Estimates for ideal, clean interfaces

We ran ML-r2SCAN+rVV10 on a film of cubic CoSi(100) on cubic InAs(100) (remark: this method failed a lab check: work of separation) and found that its ideal work of separation is 2 J m-2.
We ran ML-r2SCAN+rVV10 on a film of cubic TiC(100) on cubic FeNi$_{3}$(111) and found that its ideal work of separation is 3.4 J m-2.